Q: What does ML-r2SCAN give for Ca9Mg2SnGe3Au3 (C2/m)?
A: The CIELAB lightness L* is 75.9.

Task: estimate the ML-r2SCAN result for Ca2Nb3Rh (R-3m).
Answer: CIELAB lightness L* 82.2